Estimates, from a fitted model

Columns: ML-estimated band gap [electronvolts]; ML-estimated Hill shear modulus [GPa]; ML-estimated enthalpy of formation ΔH_f [eV/at.]
P0.99As0.01Cl3 | 4.61, 3.9, -0.8
Zn0.99Al0.01O | 3.32, 45, -1.8
La4Se2.7S0.3O4 | 1.93, 35, -3.1
Pd0.02Bi1.98Te3 | 0.18, 18, -0.16
Fe0.98Ni0.02Cl2 | 3.72, 14, -1.2
HgCd7S7.2O0.8 | 1.90, 17, -0.73
Tl2SeI6 | 1.22, 6.9, -0.26
In3LiSb2Te2 | 0.86, 16, -0.40